Machine-learning estimates for possibly hypothetical materials (not simulated directly)

compound; symmetry; case; theory; EA [eV]
CrBaP₂O₇; No. 2; (0 1 1) face, from the bulk band edges; ML-HSE06; 1.07
hafnia (HfO₂); No. 136; (1 1 0) face, from the bulk band edges; ML-HSE06; 2.89
CdGdCsSe₃; No. 63; (1 3 0) face, from the bulk band edges; ML-HSE06; 2.10
BaSr₂P₂O₈; No. 148; (213̄4) face, from the bulk band edges; ML-HSE06; -0.02
MgZnSe₂O₆; No. 148; (101̄4) face, from the bulk band edges; ML-HSE06; 2.22
RhRb₂F₅; No. 63; (0 1 0) face, from the bulk band edges; ML-r²SCAN; 3.06
BiInO2F2; Pbcm; (110) surface, from the bulk band edges; ML-r²SCAN; 3.30
HgCuSeCl; No. 51; (0 1 0) face, from the bulk band edges; ML-r²SCAN+rVV10; 4.57
BaSbF₅; No. 57; (1 0 0) face, from the bulk band edges; ML-HSE06; 1.60
PtY₂SrO₅; No. 127; (1 0 0) face, from the bulk band edges; ML-HSE06; -0.28
Zn₃HgS₄; No. 81; (1 0 2) face, from the bulk band edges; ML-r²SCAN+rVV10; 4.50
Al4(P2S6)3; C2; (001) surface, from the bulk band edges; ML-HSE06; 3.63